Machine-learning estimates, not calculations

{"formula": "α-Al2O3", "sg": "R-3c, No. 167", "case": "pair made of a missing Al atom and a Fe interstitial", "xc": "estimated HSE06 hybrid DFT", "remark": "shallow levels aren't counted", "transition level below conduction band (0/-1) [eV]": 6}
{"formula": "wurtzite BeO", "case": "pair made of a Hf-on-Be substitution and a S-on-O substitution", "xc": "surrogate HSE06 hybrid DFT", "remark": "shallow levels aren't counted", "transition level below conduction band (-2/-4) [eV]": 0.21}
{"formula": "low quartz (SiO2)", "case": "pair made of a K interstitial and a Na interstitial", "xc": "surrogate HSE06 hybrid DFT", "remark": "shallow levels aren't counted", "transition level below conduction band (+2/0) [eV]": 2.65}
{"formula": "MgO", "sg": "Fm-3m", "case": "F on O's site next to Nb on Mg's site", "xc": "ML-predicted HSE06 hybrid DFT", "remark": "shallow levels aren't counted", "transition level below conduction band (0/-1) [eV]": 0.02}
{"formula": "hexagonal BN", "case": "pair made of an Y-on-B substitution and a missing B atom", "xc": "ML-predicted HSE06 hybrid DFT", "remark": "shallow levels aren't counted", "transition level below conduction band (0/-1) [eV]": 2.97}
{"formula": "monoclinic HfO2", "sg": "P21/c", "case": "P on Hf's site next to Ta on Hf's site", "xc": "estimated HSE06 hybrid DFT", "remark": "shallow levels aren't counted", "transition level below conduction band (-1/-2) [eV]": 0.84}
{"formula": "3C-SiC", "sg": "F-43m, No. 216", "case": "pair made of an In-on-C substitution and a missing Si atom", "xc": "surrogate HSE06 hybrid DFT", "remark": "shallow levels aren't counted", "transition level below conduction band (0/-1) [eV]": 0.68}